Estimated by a model fitted to DFT

{"formula": "fluorite-type CoSi2", "case": "Nb_Si–V_Si pair", "xc": "ML-predicted r2SCAN", "migration barrier [eV]": 2.03}
{"formula": "Si", "sg": "Fd-3m", "case": "+2 state of Cd(i), diamond-cubic", "xc": "ML-estimated HSE06", "hopping barrier for long-range diffusion [eV]": 0.63}
{"formula": "AlAs", "sg": "F-43m", "case": "vanadium migration by the interstitial mechanism, zinc-blende, charge +1", "xc": "surrogate r2SCAN meta-GGA", "migration barrier [eV]": 1.11}
{"formula": "Y3Al5O12", "sg": "Ia-3d", "case": "W atom at an interstitial site [0], garnet", "xc": "estimated r2SCAN", "long-range migration barrier [eV]": 1.2}